These calculated values have been blurred a little, so none is exact

When a defect pair of Fe incorporated on the Ga sublattice and N incorporated on the O sublattice in monoclinic Ga2O3 is calculated with approximate HSE, the Eb (positive if bound) for Fermi level at the conduction band minimum is -0.75 eV. We ran approximate HSE on a defect pair of an O vacancy defect and H in an interstitial position in monoclinic ZrO2 [P2_1/c] (remark: the atom fills the vacancy) and found that its (+3/+1) level relative to the valence band maximum is 2.35 eV. When Pd migration by the interstitial mechanism in HfO2 [P21/c] (monoclinic, charge 0) is calculated with approximate HSE, the ΔEm for migration in the (1 0 0) plane is 2.48 eV. We ran approximate HSE on Cd on Ga's site next to Mn on Ga's site in wurtzite GaN [P63mc] and found that its Eb (positive if bound) for (Cd_Ga–Mn_Ga)^{-1} from Cd_Ga^{-1} + Mn_Ga^{0} is 0.39 eV. When a defect pair of Mg incorporated on the Si sublattice and Cu in an interstitial position in alpha-quartz SiO2 [P3_221] is calculated with approximate HSE (remark: Mg_Si–Cu_i(0) can rearrange into a lower defect; Mg_Si–Cu_i can rearrange into a lower defect; the host may rearrange around Mg_Si(0)), the Eb (positive if bound) for neutral pair from neutral constituents is 7.67 eV. We ran approximate HSE on a defect pair of La incorporated on the Hf sublattice and Si incorporated on the Hf sublattice in HfZrO4 [Pc] (ordered alloy) (remark: La_Hf–Si_Hf(-1) can rearrange into a lower defect; some electrons of La_Hf–Si_Hf(-3) may be the host's own) and found that its (-1/-3) level relative to the valence band maximum is 5.24 eV. We ran approximate HSE on a defect pair of S incorporated on the N sublattice and Sc incorporated on the Al sublattice in w-AlN and found that its Eb (positive if bound) for Fermi level at the conduction band minimum is 0.36 eV. When a defect pair of N incorporated on the C sublattice and N incorporated on the C sublattice in 4H-SiC [P6_3mc] is calculated with approximate HSE (remark: N_C–N_C(+1) may not be converged), the (+1/0) level relative to the valence band maximum is 3.2 eV.